Surrogate-model predictions

[ML-HSE06] α-alumina in R-3c, Cr at an interstitial site neighboring Cu at an interstitial site (Crᵢ–Cuᵢ) (remark: shallow levels aren't counted): transition level above valence band (+6/+5) = 0.05 eV
[estimated HSE06] 4H-silicon carbide, Ga replacing C neighboring Te replacing C (GaC–TeC) (remark: shallow levels aren't counted): transition level above valence band (+1/-1) = 2.73 eV
[estimated HSE06] monoclinic hafnium oxide, Sc replacing Hf neighboring Te replacing O (ScHf–TeO): binding energy (positive if they attract) (Sc_Hf(-1) + Te_O(-2) → Sc_Hf–Te_O(-3)) = 0.23 eV